Machine-learning estimates, not calculations

Fm-3m Pd(100) on P63/mcm Zr5Si3(0001)
functional: estimated r²SCAN+rVV10
work of separation: 5.09 J/m²

hexagonal Nb2AlC(0001)/cubic HfB12(111) interface
functional: estimated r²SCAN+rVV10
work of separation: 8.28 J/m²

Pnma ZrGe(001) on P21/m HfTe3(001)
functional: estimated r²SCAN+rVV10
work of separation: 0.98 J/m²

Mn5Si3-type Y5Si3(0001)/hexagonal CaAgP(10-10) interface
functional: estimated r²SCAN+rVV10
remark: this method failed a lab check: work of separation
work of separation: 2.38 J/m²